Estimates, from a fitted model

For each compound: ML-estimated room-temperature thermal conductivity [W/(m K)]; ML-estimated highest optical phonon frequency [cm⁻¹]; ML-estimated characteristic Debye temperature [kelvins]; ML-estimated H_V [GPa]
DyGaSe3: 1.06, 267, 218, 3.18
BiCdFPbS3: 0.68, 332, 200, 1.20
HfCoAs: 6.3, 287, 374, 7.1
Zr0.6Ti0.4CoSb: 12.1, 270, 396, 7.4
As8InK3Mo3: 2.12, 362, 191, 3.33
NaO8RhS2: 3.64, 1215, 405, 6.0
InAgGeS4: 0.91, 398, 221, 2.62
Bi2Nd4O9 (Pbcn, #60): 1.45, 631, 306, 5.4